Approximate values from a learned model for materials that may not exist (not calculations):

gold(001) in contact with sodium oxide (111) by ML-r2SCAN+rVV10 => metal–substrate distance 2.68 Å